Estimated by a model fitted to DFT

Pnma TiSi(001) on Pmmn RuB2(001); surrogate r2SCAN+rVV10; separation work: 3.46 J m⁻²
Fm-3m HoS(100) on C2/m Gd3BiO3(100); surrogate r2SCAN+rVV10 (remark: this method failed a lab check: work of separation); separation work: 1.53 J m⁻²
TlCl(110)/NaRhO2(0001) junction; surrogate r2SCAN+rVV10; separation work: 0.94 J m⁻²
ZrTe(10-10)/KSnAs(10-10) junction; surrogate r2SCAN+rVV10 (remark: this method failed a lab check: work of separation); separation work: 0.49 J m⁻²
HoTl(110)/SnO(001) junction; surrogate r2SCAN+rVV10 (remark: this method failed a lab check: work of separation); separation work: 0.91 J m⁻²
Ni2In3(01-11)/Dy(10-10) junction; surrogate r2SCAN+rVV10; separation work: 2.49 J m⁻²
P63/mcm Zr5Ge3(10-10) on Pmc21 AlInN2(010) [wurtzite (10-10)]; surrogate r2SCAN+rVV10 (remark: this method failed a lab check: work of separation); separation work: 3.13 J m⁻²
Mo5Si3(110)/Lu(0001) junction; surrogate r2SCAN+rVV10; separation work: 3.66 J m⁻²